Surrogate-model predictions

Calculations on the tetragonal CoPt(101)/orthorhombic PtO2(100) interface with surrogate r2SCAN+rVV10 (remark: this method failed a lab check: work of separation) yield an interfacial work of separation of 3.04 J m⁻².
With surrogate r2SCAN+rVV10, we obtain for the 4H SiC(0001)A/trigonal SrMg2N2(0001) interface an interfacial work of separation of 2.81 J m⁻².
Calculations on P4/nmm WO3(001) on Fm-3m YN(100) with surrogate r2SCAN+rVV10 yield an interfacial work of separation of 0.92 J m⁻².
Calculations on the tetragonal Mo2B(211)/cubic Ir(111) interface with surrogate r2SCAN+rVV10 yield an interfacial work of separation of 5.71 J m⁻².
Calculations on Cmcm TaB(111) on Pm-3m MgPd(110) with surrogate r2SCAN+rVV10 yield an interfacial work of separation of 3.14 J m⁻².
With surrogate r2SCAN+rVV10, we obtain for the CsCl-type NdHg(111)/hexagonal Ni3N(0001) interface an interfacial work of separation of 3.27 J m⁻².
Calculations on Fm-3m NbN(100) on Pm-3m MgAu(100) with surrogate r2SCAN+rVV10 yield an interfacial work of separation of 2.54 J m⁻².
With surrogate r2SCAN+rVV10, we obtain for the orthorhombic Fe3Al2Si4(021)/orthorhombic Rb2PtS2(013) interface (remark: this method failed a lab check: work of separation) an interfacial work of separation of 1.51 J m⁻².
With surrogate r2SCAN+rVV10, we obtain for the cubic SrPd2(111)/orthorhombic AuSn4(010) interface an interfacial work of separation of 1.96 J m⁻².
Calculations on the trigonal NiTe2(0001)/tetragonal PbTiO3(100) interface with surrogate r2SCAN+rVV10 (remark: this method failed a lab check: work of separation) yield an interfacial work of separation of 0.39 J m⁻².
With surrogate r2SCAN+rVV10, we obtain for the fcc Rh(111)/cubic NbC(100) interface an interfacial work of separation of 3.51 J m⁻².
Calculations on the tetragonal V3B2(201)/cubic ScPd3(110) interface with surrogate r2SCAN+rVV10 yield an interfacial work of separation of 4.1 J m⁻².
With surrogate r2SCAN+rVV10, we obtain for I4/mmm WSi2(001) on R-3m Bi(0001) an interfacial work of separation of 0.9 J m⁻².
Calculations on the hexagonal Zr5Al3C(10-10)/B2 PrMg(100) interface with surrogate r2SCAN+rVV10 yield an interfacial work of separation of 2.24 J m⁻².
Calculations on the hexagonal BaAg5(11-21)/hexagonal ZnO(11-20) interface with surrogate r2SCAN+rVV10 (remark: this method failed a lab check: work of separation) yield an interfacial work of separation of 1.27 J m⁻².
With surrogate r2SCAN+rVV10, we obtain for the monoclinic Bi2Se3O10(100)/hexagonal MgTe(11-20) interface an interfacial work of separation of 0.53 J m⁻².
Calculations on the tetragonal V3B2(100)/hexagonal Tm(10-10) interface with surrogate r2SCAN+rVV10 yield an interfacial work of separation of 3.61 J m⁻².
With surrogate r2SCAN+rVV10, we obtain for the cubic Cu3NbSe4(110)/orthorhombic LaFeO3(100) interface an interfacial work of separation of 0.85 J m⁻².
Calculations on the monoclinic Ni3Sn4(100)/orthorhombic ZnGeN2(010) interface with surrogate r2SCAN+rVV10 (remark: this method failed a lab check: work of separation) yield an interfacial work of separation of 2.17 J m⁻².
Calculations on the cubic LaMg(100)/tetragonal BaCu2O2(001) interface with surrogate r2SCAN+rVV10 (remark: this method failed a lab check: work of separation) yield an interfacial work of separation of 2.53 J m⁻².
Calculations on the tetragonal MoO2(100)/α-Cr2O3(01-12) interface with surrogate r2SCAN+rVV10 (remark: this method failed a lab check: work of separation) yield an interfacial work of separation of 2.36 J m⁻².
Calculations on the rhombohedral LiPb(10-11)/body-centered tetragonal In(001) interface with surrogate r2SCAN+rVV10 yield an interfacial work of separation of 0.97 J m⁻².
With surrogate r2SCAN+rVV10, we obtain for a Ca(111) coating on Al-terminated aluminium diboride-structured AlB2(0001) (remark: this method has passed no lab check, and failed one on pairs that react) an interfacial work of separation of 1.53 J m⁻².
Calculations on the cubic GaSb(100)/PbFCl-type LaSF(001) interface with surrogate r2SCAN+rVV10 yield an interfacial work of separation of 0.42 J m⁻².
Calculations on the tetragonal FeNi(100)/trigonal GeO2(10-11) interface with surrogate r2SCAN+rVV10 (remark: this method failed a lab check: work of separation) yield an interfacial work of separation of 2.37 J m⁻².
With surrogate r2SCAN+rVV10, we obtain for the orthorhombic ScAlN2(110) [wurtzite (10-10)]/trigonal SiO2(10-11) interface an interfacial work of separation of 2.67 J m⁻².
Calculations on the cubic LaS(100)/pyrite-type PdAs2(110) interface with surrogate r2SCAN+rVV10 yield an interfacial work of separation of 1.66 J m⁻².
With surrogate r2SCAN+rVV10, we obtain for the hexagonal LiPd(10-10)/rhombohedral NaYS2(0001) interface (remark: this method failed a lab check: work of separation) an interfacial work of separation of 0.77 J m⁻².
With surrogate r2SCAN+rVV10, we obtain for the tetragonal Bi2OS2(001)/orthorhombic Sb2Se3(100) interface an interfacial work of separation of 0.28 J m⁻².
Calculations on the cubic YN(100)/cubic OsSi(100) interface with surrogate r2SCAN+rVV10 yield an interfacial work of separation of 2.86 J m⁻².
With surrogate r2SCAN+rVV10, we obtain for the hexagonal Zr(10-11)/hexagonal ZnO(0001)A interface (remark: this method failed a lab check: work of separation) an interfacial work of separation of 3.86 J m⁻².
With surrogate r2SCAN+rVV10, we obtain for the TiO2(100) (P42/mnm)/trigonal SrMg2N2(10-11) interface an interfacial work of separation of 0.9 J m⁻².